Calculated results with some random noise added

| crystal | space group | case | method | remark | result |
|---|---|---|---|---|---|
| BN | F-43m | one H atom in an interstitial position as a nearest neighbour of interstitial H | approximate HSE06 | - | transition level for +2/0 relative to the VBM 2.01 eV |
| silicon | - | Au_Si-In_Si pair | approximate HSE06 | - | E(-1/-2) − E_VBM 1.01 eV |
| monoclinic HfO2 | P21/c | Nb on Hf's site next to interstitial N | approximate HSE06 | Nb_Hf–N_i can rearrange into a lower defect | +2/0 charge-state transition energy above the VBM 2.38 eV |
| MgO | Fm-3m | Al on Mg's site next to B on Mg's site | approximate HSE06 | Al_Mg–B_Mg can rearrange into a lower defect | (+2/+1) level measured from the valence band maximum 4.74 eV |
| sapphire (Al2O3) | - | Si on the Al sublattice paired with N occupying one O site at nearest-neighbour distance | approximate HSE06 | - | ε(0/-2) − E_V 7.6 eV |
| monoclinic ZrO2 | - | nearest-neighbour configuration of the O interstitial and Nb occupying one Zr site | approximate HSE06 | - | energy of the -1/-2 transition above the valence band top 4.35 eV |
| β-Si3N4 | - | nearest-neighbor pair of a V_Si vacancy and Ti in place of one Si atom | approximate HSE06 | Ti_Si–v_Si(0) can rearrange into a lower defect; the host may rearrange around Ti_Si–v_Si(0); the host may rearrange around Ti_Si–v_Si(-1); Ti_Si–v_Si can rearrange into a lower defect | 0/-1 level relative to the VBM 1.33 eV |
| α-quartz SiO2 | - | Zr replacing a Si atom next to an O_i interstitial | approximate HSE06 | - | transition level above valence band (0/-1) 3.69 eV |